At the ML-r2SCAN level, tetragonal Nb5K2O9 in P4/mmm (remark: without LO-TO splitting) shows a highest zone-center phonon frequency of 705 cm⁻¹.
According to ML-r²SCAN+rVV10, cubic Bi2Fe2Ca3RaS10 in F-43m (remark: without LO-TO splitting) has a highest zone-center phonon frequency of 365 cm⁻¹.
At the ML-r2SCAN level, Gd2GeO5 in Pnma (remark: without LO-TO splitting) shows a highest zone-center phonon frequency of 798 cm⁻¹.
At the ML-r2SCAN level, orthorhombic In3GdO6 in I212121 (remark: without LO-TO splitting) shows a highest zone-center phonon frequency of 625 cm⁻¹.
At the ML-r2SCAN level, orthorhombic Na9V8Sb10H18Rh13 in Pnma (remark: without LO-TO splitting) shows a highest zone-center phonon frequency of 1599 cm⁻¹.
At the ML-r²SCAN+U level, orthorhombic Ta2EuS6 in Pbcn (remark: without LO-TO splitting) shows a highest zone-center phonon frequency of 458 cm⁻¹.
According to ML-r²SCAN+U, tetragonal MnMo2Ge2O7 in P-421m (remark: without LO-TO splitting) has a highest zone-center phonon frequency of 813 cm⁻¹.
At the ML-r²SCAN+U level, RaCr4AsO11 in P312 (remark: without LO-TO splitting) shows a highest zone-center phonon frequency of 809 cm⁻¹.
According to ML-r2SCAN, ScAl(BO3)2 in R-3 (remark: without LO-TO splitting) has a highest zone-center phonon frequency of 1251 cm⁻¹.
At the ML-r2SCAN level, monoclinic Pu2Cs2O7 in C2/c (remark: without LO-TO splitting) shows a highest zone-center phonon frequency of 774 cm⁻¹.
According to ML-r2SCAN, monoclinic InBiS2 in C2/c (remark: without LO-TO splitting) has a highest zone-center phonon frequency of 295 cm⁻¹.
According to ML-r2SCAN, orthorhombic Sc2SiTe in Cmcm (remark: without LO-TO splitting) has a highest zone-center phonon frequency of 374 cm⁻¹.
At the ML-r²SCAN+rVV10 level, KPa2ZrP4 in R-3m (remark: without LO-TO splitting) shows a highest zone-center phonon frequency of 319 cm⁻¹.
According to ML-r2SCAN, monoclinic Co2As3OsS3 in Pc (remark: without LO-TO splitting) has a highest zone-center phonon frequency of 403 cm⁻¹.
According to ML-r²SCAN0, Sn7SiO8(SO4)8 in P-1 (remark: without LO-TO splitting) has a highest zone-center phonon frequency of 1337 cm⁻¹.
According to ML-r²SCAN+rVV10, orthorhombic Ta8SbSe in Pmmm (remark: without LO-TO splitting) has a highest zone-center phonon frequency of 231 cm⁻¹.
At the ML-HSE06 level, monoclinic AlYLu2O6 in P21/c (remark: without LO-TO splitting) shows a highest zone-center phonon frequency of 688 cm⁻¹.
According to ML-r2SCAN, orthorhombic RhNiFe3Ga6Sr in Amm2 (remark: without LO-TO splitting) has a highest zone-center phonon frequency of 285 cm⁻¹.
According to ML-r2SCAN, monoclinic Rb2Sb4Se4O19 in Pc (remark: without LO-TO splitting) has a highest zone-center phonon frequency of 911 cm⁻¹.
According to ML-r2SCAN, rhombohedral W2MgBaO8 in R3m (remark: without LO-TO splitting) has a highest zone-center phonon frequency of 963 cm⁻¹.
At the ML-r2SCAN level, trigonal TiRb2F6 in P-3m1 (remark: without LO-TO splitting) shows a highest zone-center phonon frequency of 609 cm⁻¹.
At the ML-r2SCAN level, orthorhombic MnZr in Cmcm (remark: without LO-TO splitting) shows a highest zone-center phonon frequency of 233 cm⁻¹.
According to ML-PBE0, MgSnO3 in R-3 (remark: without LO-TO splitting) has a highest zone-center phonon frequency of 654 cm⁻¹.
According to ML-r²SCAN+U, monoclinic CrTi4LaRa2Ba2O15 in P21 (remark: without LO-TO splitting) has a highest zone-center phonon frequency of 779 cm⁻¹.